These calculated values have been blurred a little, so none is exact

Calculations on the C_O–C_O pair in α-quartz silica with approximate DFT-HSE06 (remark: the host may rearrange around C_O–C_O(+2)) yield a binding energy Eb (positive means attraction) for C_O^× + C_O^•• ⇌ (C_O-C_O)^•• of 4.98 eV.

With approximate DFT-HSE06, we obtain for the F_O–Zr_Hf pair in o-hafnia (Pca21) a binding energy Eb (positive means attraction) for F_O^• + Zr_Hf^× ⇌ (F_O-Zr_Hf)^• of 0.28 eV.

Calculations on the Fe_Ga–Si_Ga pair in hexagonal gallium nitride with approximate DFT-HSE06 yield a binding energy Eb (positive means attraction) for Fermi energy at the conduction band edge of 0.31 eV.

Calculations on the Au_Si–Sn_Si pair in c-silicon with approximate DFT-HSE06 yield a binding energy Eb (positive means attraction) for neutral defects of 0.37 eV.

Calculations on the C_O–Ge_Al pair in corundum (aluminum oxide) with approximate DFT-HSE06 yield a binding energy Eb (positive means attraction) for neutral defects of 3.71 eV.

Calculations on the Be_Ga–F_O pair in beta-gallium(III) oxide with approximate DFT-HSE06 yield a binding energy Eb (positive means attraction) for neutral defects of 3.88 eV.

With approximate DFT-HSE06, we obtain for the Ga_Al–Hf_Al pair in wurtzite aluminum nitride a binding energy Eb (positive means attraction) for Ga_Al^× + Hf_Al^× ⇌ (Ga_Al-Hf_Al)^× of -0.33 eV.

Calculations on the Si_C–O_i pair in 4H-silicon carbide (P63mc) with approximate DFT-HSE06 (remark: the host may rearrange around Si_C–O_i(+4); Si_C–O_i(+4) may not be converged) yield a binding energy Eb (positive means attraction) for Fermi energy at the valence band edge of 3.14 eV.